Properties predicted by machine learning (not simulated directly).

crystal & symmetry & case & functional & remark & result \\
\hline
Ca5Ta4O15 & P-3m1 & interstitial O, in the growth that favours it most & ML-r²SCAN with HSE06 band edges & further charges may be stable & defect formation enthalpy with the Fermi energy at midgap 1.9 eV \\
In0.0625Ga0.9375As0.125Sb0.875/GaAlP (Ga content 68.75%) heterostructure on In0.25Al0.75As(001) & - & - & ML-HSE06 with spin–orbit coupling & this method failed a lab check & conduction band offset ΔEc (positive if lower in In0.0625Ga0.9375As0.125Sb0.875) -0.3 eV \\
BaB2Se4 & Cccm, #66 & interstitial copper atom (Cu_{i}) & ML-HSE06 & further charges may be stable & (+1/0) donor level above the valence band 2.2 eV \\
LaAsO4 & I4_1/amd, #141 & (100) face & ML-r2SCAN & - & ionization energy 7.4 eV \\